ML-r2SCAN+U gives the copper oxide Cu5O4 [No. 2] a shear modulus of 25.0 GPa.